Estimated by a model fitted to DFT

1. bixbyite In2O3 (Ia-3), Mg on In's site next to Mn on In's site: ML-HSE06 binding energy of the complex (Mg_In′ + Mn_In× -> (Mg_In-Mn_In)′, positive if bound) 0.03 eV
2. monoclinic ZrO2 (P21/c), Ca on Zr's site next to Ga on O's site: ML-predicted HSE06 binding energy of the complex (neutral defects, positive if bound) 4.56 eV
3. zinc-blende CdTe, diffusion of interstitial Ge, q=+2: ML-estimated HSE06 migration barrier 0.88 eV
4. C-type Y₂O₃, defect pair of a Ta substitutional on Y and a Mn substitutional on Y: ML-HSE06 binding energy of the complex (Mn_Y× + Ta_Y•• -> (Mn_Y-Ta_Y)••, positive if bound) 0.36 eV
5. polar orthorhombic HfO₂ (Pca2₁), defect pair of the Cu interstitial and a Lu substitutional on Hf: ML-predicted HSE06 (remark: shallow levels aren't counted) donor ionization energy (+/0) 3.59 eV
6. hexagonal GaN, defect pair of the Co interstitial and a C substitutional on N: estimated HSE06 binding energy of the complex (E_F at the VBM, positive if bound) 1.29 eV
7. InGaZnO4 (P2/m), Ca on Zn's site next to Fe on Zn's site, an ordered alloy: surrogate HSE06 (remark: shallow levels aren't counted) transition level ε(2+/+) measured from the VBM 0.07 eV
8. rhombohedral LaAlO3 (R-3c), C on La's site next to a vacancy of La: surrogate HSE06 (remark: shallow levels aren't counted) transition level ε(-/2-) measured from the VBM 0.9 eV
9. ZnO (P63mc), S migration by the interstitial mechanism, wurtzite, charge -2: estimated r²SCAN migration barrier 1.07 eV
10. β-Si₃N₄, diffusion of interstitial Fe, q=+2: ML-predicted HSE06 migration barrier 0.4 eV
11. zinc-blende ZnTe, diffusion of interstitial Ga, q=+1: surrogate r²SCAN migration barrier 0.97 eV
12. diamond-cubic Ge (Fd3̄m), defect pair of the F interstitial and Ba on a lattice site: ML-HSE06 binding energy of the complex (Ba_Ge× + Fᵢ• -> (Ba_Ge-Fᵢ)•, positive if bound) 1.42 eV
13. 4H-SiC (P6₃mc), defect pair of a F substitutional on C and a Cl substitutional on C: estimated HSE06 binding energy of the complex (neutral defects, positive if bound) 1.91 eV
14. Si-I, defect pair of a Si interstitial and the Cu interstitial: estimated HSE06 binding energy of the complex (Cuᵢ× + Siᵢ′ -> (Cuᵢ-Siᵢ)′, positive if bound) 1.59 eV
15. 2H-MoS₂ (P6₃/mmc), defect pair of a S vacancy and an Y substitutional on Mo: ML-estimated HSE06 binding energy of the complex (neutral defects, positive if bound) 0.61 eV
16. C (Fd3̄m), defect pair of the Cl interstitial and F on a lattice site: ML-estimated HSE06 (remark: shallow levels aren't counted) transition level ε(+/0) measured from the VBM 1.66 eV
17. rhombohedral YOF, diffusion of interstitial Si, q=+4: ML-estimated r²SCAN migration barrier 2.09 eV
18. BN (F-43m), C on B's site next to interstitial Co: estimated HSE06 binding energy of the complex (C_B• + Coᵢ• -> (C_B-Coᵢ)••, positive if bound) -0.65 eV
19. zinc-blende SiGe (F-43m), B on Ge's site next to S on Ge's site, an ordered alloy: ML-HSE06 binding energy of the complex (B_Ge′ + S_Ge• -> (B_Ge-S_Ge)×, positive if bound) 0.28 eV
20. zinc-blende InP, defect pair of the N interstitial and the F interstitial: ML-HSE06 binding energy of the complex (E_F at midgap, positive if bound) 0.92 eV
21. alpha-quartz SiO₂, defect pair of the Be interstitial and a Sn substitutional on Si: ML-predicted HSE06 binding energy of the complex (Sn_Si′ + Beᵢ× -> (Sn_Si-Beᵢ)′, positive if bound) 1.17 eV
22. zinc-blende GaP (F-43m), La on Ga's site next to interstitial O: surrogate HSE06 binding energy of the complex (E_F at midgap, positive if bound) 0.28 eV
23. bulk 2H-WS₂, diffusion of interstitial Cr, q=0: estimated r²SCAN migration barrier 0.96 eV
24. beta-Ga2O3 (C2/m), Sr on Ga's site next to interstitial Cl: surrogate HSE06 binding energy of the complex (Sr_Ga× + Clᵢ• -> (Sr_Ga-Clᵢ)•, positive if bound) 0.64 eV
25. ZrSiO₄ (I4₁/amd), defect pair of the Cl interstitial and an Ag substitutional on Si: surrogate HSE06 (remark: shallow levels aren't counted) transition level ε(-/2-) measured down from the CBM 3.99 eV
26. wurtzite AlN (P63mc), K on Al's site next to Zr on Al's site: estimated HSE06 (remark: shallow levels aren't counted) donor ionization energy (+/0) 4.34 eV
27. ZrN (Fm-3m), Pt migration by the vacancy mechanism, rock-salt, on N's site, paired with a vacancy of N: ML-predicted r²SCAN migration barrier 3.74 eV
28. α-quartz GeO₂, defect pair of a W substitutional on Ge and a B substitutional on Ge: ML-predicted HSE06 (remark: shallow levels aren't counted) transition level ε(2+/+) measured from the VBM 0.13 eV
29. CuAu-I ordered InGaAs₂, defect pair of a Te substitutional on As and a Na substitutional on Ga, ordered alloy: ML-estimated HSE06 binding energy of the complex (neutral defects, positive if bound) 1.19 eV
30. θ-Al₂O₃, diffusion of interstitial Mo, q=+3: estimated r²SCAN migration barrier 1.67 eV
31. hafnon (HfSiO₄), defect pair of the Cu interstitial and a Mg substitutional on Hf: ML-estimated HSE06 binding energy of the complex (Mg_Hf′′ + Cuᵢ• -> (Mg_Hf-Cuᵢ)′, positive if bound) 1.57 eV
32. zinc-blende GaAs (F4̄3m), defect pair of an Y substitutional on Ga and a Cl substitutional on As: ML-HSE06 binding energy of the complex (neutral defects, positive if bound) 0.62 eV